formula & symmetry & case & method & result \\
\hline
GaAlS$_{3}$ & #111 & at T = 300 K & ML-r2SCAN+rVV10 & isotope-pure lattice thermal conductivity (LTC) 15.1 W m⁻¹ K⁻¹ \\
BaSnGe3O9 & P-6c2 & - & ML-DFT-r2SCAN & average LTC at 300 K excluding isotope scattering, from r2SCAN Boltzmann transport calculations 2.68 W m⁻¹ K⁻¹ \\
melilite-type SrGdAl$_{3}$O$_{7}$ & #35 & at T = 300 K & ML-DFT-r2SCAN & isotope-pure lattice thermal conductivity (LTC) 2.97 W m⁻¹ K⁻¹ \\
Li2 N2 Pu1 & P-3m1 & temp. 300 K & ML-DFT-r2SCAN & isotope-pure lattice thermal conductivity (LTC) 9.5 W m⁻¹ K⁻¹ \\
LiMgRhH$_{6}$ & #11 & temperature: 300 & ML-DFT-r2SCAN & average LTC at 300 K excluding isotope scattering, from r2SCAN Boltzmann transport calculations 2.95 W m⁻¹ K⁻¹ \\
LaAl$_{4}$CuTe$_{7}$O & #160 & - & ML-r2SCAN+rVV10 & average LTC at 300 K excluding isotope scattering, from r2SCAN Boltzmann transport calculations 2.36 W m⁻¹ K⁻¹ \\
Ca$_{3}$Ga$_{3}$N$_{5}$ & #2 & - & ML-DFT-r2SCAN & average LTC at 300 K excluding isotope scattering, from r2SCAN Boltzmann transport calculations 3.9 W m⁻¹ K⁻¹ \\
ZnGeSi2O7 & C2 & at 300 K & ML-DFT-r2SCAN & isotope-pure lattice thermal conductivity (LTC) 5.0 W m⁻¹ K⁻¹ \\
ZnNiTi$_{2}$O$_{6}$ & #15 & at T = 300 K & ML-DFT-r2SCAN & isotope-pure lattice thermal conductivity (LTC) 5.9 W m⁻¹ K⁻¹ \\
Sr$_{10}$La$_{3}$Zr$_{4}$W$_{3}$N$_{21}$ & #2 & temperature: 300 & ML-DFT-r2SCAN & average LTC at 300 K excluding isotope scattering, from r2SCAN Boltzmann transport calculations 1.78 W m⁻¹ K⁻¹ \\
Sr$_{2}$BaUO$_{6}$ & #14 & at T = 300 K & ML-DFT-r2SCAN & isotope-pure lattice thermal conductivity (LTC) 1.74 W m⁻¹ K⁻¹ \\
SrYO$_{2}$(O$_{2}$) & #11 & temperature: 300 & ML-DFT-r2SCAN & average LTC at 300 K excluding isotope scattering, from r2SCAN Boltzmann transport calculations 4.3 W m⁻¹ K⁻¹ \\